ML estimates for materials that may not exist (not first-principles results).

Q: What does ML-r2SCAN with HSE06 band edges give for Mg3La/InAlAs2 (001) (remark: this method failed a lab check)?
A: The electron barrier is 0.2 eV.

Task: estimate the ML-r2SCAN with HSE06 band edges result for manganese monoboride/indium phosphide (001) (remark: this method failed a lab check).
Answer: electron barrier 0.3 eV

Q: What does ML-r2SCAN+rVV10 give for orthorhombic PaS2Cl (#59)?
A: The mean electron effective mass is 6 m_e.

Q: What does ML-DFT-r2SCAN give for tetragonal Ba2AgZn3Al4 (#115)?
A: The shear modulus is 29 GPa.

Q: What does ML-DFT-HSE06 give for amorphous Al54Y31Ta10Ti5 oxide (remark: a learned potential made the glass)?
A: The predicted gap with tail states is 4.8 eV.

Q: What does ML-r2SCAN+rVV10 give for a-Ga62Ge17Se21 (at.%) (remark: a learned potential made the glass)?
A: The Young's modulus is 71 GPa.

Task: estimate the ML-r2SCAN+rVV10 with HSE06 band edges result for the rosiaite-type lead metaantimonate (11-20)/trigonal hafnium diselenide (0001) interface.
Answer: valence offset (film less substrate) -1.5 eV

Q: What does an ML model of the study of adsorption in HSE06+D4 (starting from r2SCAN's structures) give for the (10-11) surface of Na3Tl4 (R-3m)?
A: The adsorption energy of H by HSE06+D4 is 0.1 eV.

Q: What does ML-r2SCAN+rVV10 give for monoclinic C14H19BrO4 (#4) (remark: without LO-TO splitting)?
A: The highest zone-center phonon frequency is 3231 cm-1.

Q: What does ML-r2SCAN+rVV10 with HSE06 band edges give for ML h-BN supported on iridium (100) (remark: this method failed a lab check)?
A: The electron barrier is 3.8 eV.

Task: estimate the ML-r2SCAN+U and HSE06 result for tetragonal SrSnGeF6 (#136).
Answer: static dielectric constant 18

Q: What does ML-DFT-HSE06 give for cubic NbV2Al (#225)?
A: The predicted band gap is 0.0 eV.